# Properties predicted by machine learning

We ran ML-HSE06+SOC on the In0.4375Ga0.5625As/Al0.75Ga0.25As0.875P0.125 interface, coherently strained to (110)-oriented GaAs (remark: this method failed a lab check) and found that its electron barrier from the first layer into the second is 0.48 eV.

We ran ML-HSE06+SOC on the In0.25Al0.75P/Al0.5625Ga0.4375As interface, coherently strained to (110)-oriented AlP (remark: this method failed a lab check) and found that its electron barrier from the first layer into the second is 0.18 eV.

We ran ML-HSE06+SOC on the In0.875Al0.125As/In0.0625Ga0.9375As0.5Sb0.5 interface, coherently strained to (001)-oriented In0.175Ga0.825As (remark: this method failed a lab check) and found that its electron barrier from the first layer into the second is 0.53 eV.

We ran ML-HSE06+SOC on the Al0.875Ga0.125As/Ge interface, coherently strained to (110)-oriented GaAs (remark: this method failed a lab check) and found that its electron barrier from the first layer into the second is -0.08 eV.

We ran ML-HSE06+SOC on the Al0.0625Ga0.9375Sb/In0.3125Al0.6875As0.5Sb0.5 interface, coherently strained to (001)-oriented In0.25Ga0.75Sb (remark: this method failed a lab check) and found that its electron barrier from the first layer into the second is 0.21 eV.

We ran ML-HSE06+SOC on In0.3125Ga0.6875As/Al0.6875Ga0.3125P on GaAs(001) (remark: this method failed a lab check) and found that its electron barrier from the first layer into the second is 0.13 eV.

We ran ML-HSE06+SOC on the In0.875Al0.125P0.9375Sb0.0625/Al0.5Ga0.5P0.25Sb0.75 interface, coherently strained to (001)-oriented InP (remark: this method failed a lab check) and found that its electron barrier from the first layer into the second is 0.55 eV.

When the In0.0625Ga0.9375As0.875Sb0.125/AlAs0.625Sb0.375 interface, coherently strained to (110)-oriented InP is calculated with ML-HSE06+SOC (remark: this method failed a lab check), the electron barrier from the first layer into the second is 0.77 eV.

When In0.625Al0.1875Ga0.1875P/GaAs0.375Sb0.625 on GaSb(001) is calculated with ML-HSE06+SOC (remark: this method failed a lab check), the electron barrier from the first layer into the second is -0.10 eV.

When Al0.125Ga0.875As/Si on GaAs(001) is calculated with ML-HSE06+SOC (remark: this method failed a lab check), the electron barrier from the first layer into the second is -0.68 eV.

When the Al0.25Ga0.75As0.5P0.5/In0.875Ga0.125As0.3125P0.6875 interface, coherently strained to (001)-oriented InAs is calculated with ML-HSE06+SOC (remark: this method failed a lab check), the electron barrier from the first layer into the second is -0.23 eV.

We ran ML-HSE06+SOC on the In0.5Al0.3125Ga0.1875As/In0.8125Ga0.1875P interface, coherently strained to (001)-oriented InP (remark: this method failed a lab check) and found that its electron barrier from the first layer into the second is 0.03 eV.

When the In0.25Ga0.75As/In0.25Al0.75As interface, coherently strained to (001)-oriented Al0.5Ga0.5As is calculated with ML-HSE06+SOC (remark: this method failed a lab check), the electron barrier from the first layer into the second is 0.45 eV.

When the In0.625Ga0.375Sb/InP interface, coherently strained to (110)-oriented In0.75Al0.25As is calculated with ML-HSE06+SOC (remark: this method failed a lab check), the electron barrier from the first layer into the second is -0.26 eV.

We ran ML-HSE06+SOC on ZnSe/AlAs on AlAs0.875Sb0.125(001) (remark: this method failed a lab check) and found that its electron barrier from the first layer into the second is 0.17 eV.

When the Al0.8125Ga0.1875As/Si0.40625Ge0.59375 interface, coherently strained to (001)-oriented InP is calculated with ML-HSE06+SOC (remark: this method failed a lab check), the electron barrier from the first layer into the second is -0.45 eV.

We ran ML-HSE06+SOC on CdS0.375Se0.5625Te0.0625/InAs on Zn0.25Mg0.75S(001) (remark: this method failed a lab check) and found that its electron barrier from the first layer into the second is -0.03 eV.

When the Cd0.1875Mg0.8125S0.5Te0.5/GaP0.125Sb0.875 interface, coherently strained to (001)-oriented GaAs is calculated with ML-HSE06+SOC (remark: this method failed a lab check), the electron barrier from the first layer into the second is -0.03 eV.

When AlSb/In0.25Ga0.75Sb on InP(110) is calculated with ML-HSE06+SOC (remark: this method failed a lab check), the electron barrier from the first layer into the second is -0.13 eV.

When the Al0.0625Ga0.9375As/Al0.25Ga0.75As0.375P0.625 interface, coherently strained to (001)-oriented InP is calculated with ML-HSE06+SOC (remark: this method failed a lab check), the electron barrier from the first layer into the second is 0.25 eV.

We ran ML-HSE06+SOC on the In0.5Ga0.5As/CdS interface, coherently strained to (001)-oriented Zn0.5Cd0.5Te (remark: this method failed a lab check) and found that its electron barrier from the first layer into the second is 0.38 eV.

We ran ML-HSE06+SOC on the GaSb/Zn0.125Mg0.875Se interface, coherently strained to (001)-oriented ZnSe0.25Te0.75 (remark: this method failed a lab check) and found that its electron barrier from the first layer into the second is 0.08 eV.

We ran ML-HSE06+SOC on the In0.875Ga0.125P/In0.4375Al0.5625As0.375P0.625 interface, coherently strained to (001)-oriented In0.375Al0.625As (remark: this method failed a lab check) and found that its electron barrier from the first layer into the second is 0.38 eV.

When the InP/AlAs0.5625Sb0.4375 interface, coherently strained to (001)-oriented InP is calculated with ML-HSE06+SOC (remark: this method failed a lab check), the electron barrier from the first layer into the second is 0.57 eV.